Q: What does ML-r2SCAN meta-GGA give for the (112) surface of CaZn4 (I4/mmm)?
A: The vacuum work function is 3.76 eV.

Task: estimate the ML model of a dielectric-dependent hybrid + spin-orbit coupling result for PbTiO3/YScO3 on LaScO3(001) (remark: this method failed a lab check).
Answer: CBM of YScO₃ relative to PbTiO₃ 3.04 eV

Task: estimate the ML-r²SCAN with HSE06 band edges result for Sc on Na's site in LiNa2AlO3 (Pmmn) (in the growth that favours it most) (remark: further charges may be stable).
Answer: formation energy for E_F in the middle of the band gap -0.30 eV

Task: estimate the ML-HSE06 hybrid DFT result for Hf9Ti3H16O16 (P1).
Answer: electronic part of the relative permittivity (ε_el) 5.59

Q: What does ML-r²SCAN+U give for monoclinic ZrTiVO₆ (P2/c) (remark: without LO-TO splitting)?
A: The ω_max(Γ) is 802 1/cm.

Q: What does ML-r2SCAN meta-GGA give for a film of crystalline Ti₃ZrC₄ on HfO₂, interfacial oxygen 7 nm⁻² (remark: a learned potential made the glass)?
A: The rigid work of separation is 3.16 J/m².

Task: estimate the ML-r2SCAN meta-GGA result for InAlAs₂(110) with a Zr₃Ir overlayer.
Answer: interface energy per unit area -0.20 J/m²

Task: estimate the ML-HSE06 hybrid DFT result for CuNiP2O7 (C2).
Answer: electronic part of the relative permittivity (ε_el) 3.22